{"formula": "Os4SeS7", "sg": "R3", "xc": "ML-r2SCAN", "cell volume per atom [Å³ per atom]": 15.5}
{"formula": "Ti6AlV6In2Sb3", "sg": "P4/mmm", "xc": "ML-PBEsol", "cell volume per atom [Å³ per atom]": 16.5}